Formula	Theory	Remark	Schottky barrier to the conduction band [eV]
ScAlO₃ (100) with a CuAl (001) overlayer	ML-r2SCAN+rVV10 with HSE06 band edges	this method failed a lab check	2.11
I41md NbAs(001) on P-3m1 SnS2(0001)	ML-r2SCAN+rVV10 with HSE06 band edges	this method failed a lab check	0.64
Fm-3m Al(111) on R-3m NaHoS2(10-14), fit 3	ML-r2SCAN+rVV10 with HSE06 band edges	this method failed a lab check; 4f levels left out	0.73
Gd₃BiO₃ (100) with a Nb₅Se₄ (110) overlayer	ML-r2SCAN+rVV10 with HSE06 band edges	this method failed a lab check; 4f levels left out	0.96
AgScO₂ (011̄2) with a Ti₃O (0001) overlayer	ML-r2SCAN+rVV10 with HSE06 band edges	this method failed a lab check	0.93
ScNbO₄ (010) with a ZrSi₂ (001) overlayer	ML-r2SCAN+rVV10 with HSE06 band edges	this method failed a lab check	0.72
La₄O₄Se₃ (110) with an IrO₂ (110) overlayer	ML-r2SCAN+rVV10 with HSE06 band edges	this method failed a lab check	1.51
Cu₂CdGeTe₄ (001) with a MgB₂ (101̄1) overlayer	ML-r2SCAN+rVV10 with HSE06 band edges	this method failed a lab check	0.10
CuPN₂ (100) with a Tc (0001) overlayer, lattice match 2	ML-r2SCAN+rVV10 with HSE06 band edges	this method failed a lab check	2.16
R-3m PtCoO2(0001) on P63/mmc MoTe2(0001)	ML-r2SCAN+rVV10 with HSE06 band edges	this method failed a lab check	0.40
Na₂O (110) with a Bi (011̄2) overlayer	ML-r2SCAN+rVV10 with HSE06 band edges	this method failed a lab check	1.04
cubic ZnO (100) with a NiB (010) overlayer, lattice match 2	ML-r2SCAN+rVV10 with HSE06 band edges	this method failed a lab check	0.62
Ca₄As₂O (001) with a Ru (101̄0) overlayer	ML-r2SCAN+rVV10 with HSE06 band edges	this method failed a lab check	0.30
SrZrN₂ (101̄4) with a Zr₂Ni (101) overlayer	ML-r2SCAN+rVV10 with HSE06 band edges	this method failed a lab check	-0.30
FeGa₃ (001) with a V₂AlC (0001) overlayer	ML-r2SCAN+rVV10 with HSE06 band edges	this method failed a lab check	0.47
P41212 Ti5Si4(001) on Pbam PbZrO3(001)	ML-r2SCAN+rVV10 with HSE06 band edges	this method failed a lab check	0.52